Approximate values from a learned model for possibly hypothetical materials

ML-r²SCAN run on monoclinic Ge4Ni3 (No. 12) finished: predicted VBM–CBM gap = 0.0 eV
ML-r2SCAN+rVV10 run on monoclinic NaH15C2N14(110) surface (No. 5) finished: specific surface energy = 0.2 J/m²